Estimates from a network trained on simulations (not first-principles results).

Compound & Functional & Remark & Work of separation [J/m²] \\
\hline
hexagonal Pt$_{2}$Ge(10$\bar{1}$0)/α-V$_{3}$S(101) interface & ML-r2SCAN+rVV10 & this method failed a lab check & 3.8 \\